These calculated values have been blurred a little, so none is exact

Task: estimate the approximate HSE06 result for the C_N-C_N complex in cubic BN.
Answer: binding energy, neutral complex from neutral partners 0.8 eV

Task: estimate the approximate HSE06 result for Al on C's site next to P on C's site in diamond (C).
Answer: energy lowering upon pairing, Al_C(-1) + P_C(+1) → Al_C–P_C(0) -0.3 eV

Q: What does approximate HSE06 give for substitutional zirconium on the aluminum sublattice beside substitutional germanium on the aluminum sublattice in α-Al2O3 (space group R-3c)?
A: The binding energy (positive if they attract) (between neutral defects) is 2.57 eV.

Q: What does approximate HSE06 give for substitutional Sr on the Hf site and the Ba_Hf substitutional defect on neighbouring sites in monoclinic HfO2 (remark: the host may rearrange around Ba_Hf–Sr_Hf(0); the host may rearrange around Ba_Hf(0); the host may rearrange around Sr_Hf(0))?
A: The charge-conserving binding energy for Ba_Hf(0) + Sr_Hf(0) → Ba_Hf–Sr_Hf(0) is 2.04 eV.

Q: What does approximate HSE06 give for a Si atom at an interstitial site beside Sn substituting for Si in silicon?
A: The complex binding energy for total charge 0 is 0.15 eV.

Q: What does approximate HSE06 give for a complex of La substituting for Zr and substitutional N on the O site at nearest-neighbour separation in zircon, ZrSiO4?
A: The binding energy of the complex formed via La_Zr(-1) + N_O(+2) → La_Zr–N_O(+1) is 0.69 eV.

Task: estimate the approximate HSE06 result for Cl at a site normally held by O and La substituting for Zr side by side in monoclinic ZrO2.
Answer: complex binding energy with E_F at mid-gap 0.72 eV

Q: What does approximate HSE06 give for the Si_Al-Ti_Al pair in wurtzite AlN (space group P63mc)?
A: The binding energy of the -1 complex is 1.02 eV.

Task: estimate the approximate HSE06 result for a nearest-neighbor pair of a hafnium atom occupying an indium site and fluorine at an oxygen site in crystalline InGaZnO4, with Ga and Zn ordered in rows.
Answer: binding energy (positive if they attract) (between neutral defects) -0.66 eV

Q: What does approximate HSE06 give for the As_B-As_B pair in zinc-blende BAs?
A: The binding energy (positive if they attract) (As_B(+1) + As_B(+1) → As_B–As_B(+2)) is -0.49 eV.

Q: What does approximate HSE06 give for the H_i-H_i pair in rutile SnO2?
A: The binding energy evaluated at mid-gap is -0.04 eV.

Q: What does approximate HSE06 give for substitutional Mg on the Ga site in the first coordination shell of Zn occupying one Ga site in β-Ga2O3?
A: The neutral complex dissociation energy is -0.01 eV.

Task: estimate the approximate HSE06 result for the C_O-La_Hf complex in HfZrO4 (space group Pc) (an ordered alloy).
Answer: binding energy of the neutral pair 3.13 eV

Q: What does approximate HSE06 give for Mg at a Si site paired with Mg substituting for Si in 4H-SiC (remark: Mg_Si–Mg_Si can rearrange into a lower defect)?
A: The complex binding energy for total charge -1 is 0.62 eV.

Task: estimate the approximate HSE06 result for P on S's site next to a vacancy of S in bulk 2H-MoS2.
Answer: stabilization energy of the pair in P_S(-1) + v_S(0) + h⁺ → P_S–v_S(0) 0.18 eV

Q: What does approximate HSE06 give for fluorine in place of one oxygen atom paired with substitutional nitrogen on the oxygen sublattice in anatase (TiO2)?
A: The binding energy at E_F = the conduction band's bottom is -0.07 eV.

Q: What does approximate HSE06 give for interstitial H directly beside an extra H atom between lattice sites in bulk 2H-WSe2?
A: The binding energy for H_i(0) + H_i(0) → H_i–H_i(0) is 1.72 eV.

Task: estimate the approximate HSE06 result for a single O vacancy immediately neighbouring the Al_Mg substitutional defect in MgO (space group Fm-3m).
Answer: charge-neutral pair binding energy -0.38 eV

Q: What does approximate HSE06 give for the Mg_Sc substitutional defect immediately neighbouring Si substituting for Sc in bixbyite Sc2O3?
A: The energy gain upon Mg_Sc(0) + Si_Sc(+1) → Mg_Sc–Si_Sc(+1) is 0.62 eV.

Task: estimate the approximate HSE06 result for S on As's site next to Si on Ga's site in In0.5Ga0.5As, with In and Ga in alternate (001) planes (the real alloy is mostly random).
Answer: binding energy of the neutral pair -0.03 eV

Task: estimate the approximate HSE06 result for the 1NN complex of substitutional C on the Si site with the Na_i defect in α-quartz SiO2 (remark: the host may rearrange around C_Si–Na_i(-1); C_Si–Na_i can rearrange into a lower defect; the host may rearrange around Na_i(-1)).
Answer: complex binding energy, C_Si(0) + Na_i(-1) → C_Si–Na_i(-1) 1.83 eV

Task: estimate the approximate HSE06 result for a complex of In in place of one Zn atom and a H_i interstitial in zinc-blende ZnSe.
Answer: binding energy (Fermi level at the valence band's top) -0.74 eV

Task: estimate the approximate HSE06 result for a vacancy on the O sublattice directly beside substitutional S on the O site in wurtzite ZnO (space group P63mc).
Answer: binding energy, neutral complex from neutral partners -0.04 eV

Q: What does approximate HSE06 give for an O atom at an interstitial site beside Si substituting for Y in cubic Y2O3 (space group Ia-3) (remark: the host may rearrange around Si_Y–O_i(0))?
A: The binding energy with pair and constituents neutral is 2.45 eV.

Task: estimate the approximate HSE06 result for Zn on Ga's site next to Zn on Ga's site in zinc-blende GaAs (space group F-43m).
Answer: binding energy for Zn_Ga(-1) + Zn_Ga(-1) + h⁺ → Zn_Ga–Zn_Ga(-1) -0.19 eV

Task: estimate the approximate HSE06 result for the V_Si-F_i pair in SiGe, ordered as zinc blende (the real alloy is random) (remark: v_Si–F_i(-2) can rearrange into a lower defect; F_i can rearrange into a lower defect).
Answer: binding energy (positive if they attract) (v_Si(-1) + F_i(-1) → v_Si–F_i(-2)) 0.79 eV

Task: estimate the approximate HSE06 result for substitutional germanium on the gallium sublattice paired with silicon replacing a gallium atom in hexagonal GaN.
Answer: binding energy (positive if they attract) (Fermi level at the conduction band's bottom) -0.33 eV

Task: estimate the approximate HSE06 result for Cd on In's site next to P on In's site in zinc-blende InP (space group F-43m).
Answer: binding energy of the pair in charge state +1 1.14 eV